ML-r2SCAN+rVV10 predicts that C8H14CuN4O6 (No. 4) has a conduction-band effective mass of 27.0 m₀. ML-r2SCAN predicts that a neutral single vacancy (Va_Hf) in Hf (No. 194) (Hf-rich conditions) has a formation energy of 2.46 eV.